{"compound": "amorphous Al–Si–Hf–O–N (25.4 at.% Al, 11 at.% Si, 5.9 at.% Hf, 28.8 at.% O and 28.8 at.% N)", "method": "ML-r2SCAN+rVV10", "remark": "a learned potential made the glass", "formation energy [eV/atom]": -2.22}